ML estimates for known or invented materials (not calculations).

MnPd3O8 [R-3m, #166] by ML-HSE06 -> predicted VBM–CBM gap 2.77 eV
Na12NpPa3O16 [P1, #1] by ML-HSE06 -> predicted VBM–CBM gap 3.17 eV